FeBaF<sub>5</sub> (space group P2<sub>1</sub>/c) by ML-r2SCAN+U shifted to the HSE06 gap → refractive index n (λ → ∞) 1.552
Y2Cu2In (space group Cmmm) by ML-r2SCAN → cohesive energy (E<sub>coh</sub>) 4.10 eV atom⁻¹
scandium disilicate (space group P4<sub>3</sub>2<sub>1</sub>2) by ML-r2SCAN+rVV10 → elastic modulus (E) 232 GPa
Au2Sn(NH2)6 (space group R-3) by ML-r2SCAN → absolute infrared intensity of the most intense band 1518 km/mol